Surrogate-model predictions

Within surrogate HSE06, the (Pt<sub>Si</sub>–Mn<sub>i</sub>) defect complex in diamond cubic Si is found to have a complex binding energy (Pt<sub>Si</sub><sup>-1</sup> + Mn<sub>i</sub><sup>0</sup> → (Pt<sub>Si</sub>-Mn<sub>i</sub>)<sup>-1</sup>, isolated defects minus complex) of 1.46 eV.
K incorporated on the Zn sublattice neighboring interstitial F in ZnO (zinc oxide) was studied in surrogate HSE06 (remark: shallow levels aren't counted), where its (+1/0) CTL above the VBM equals 0.03 eV.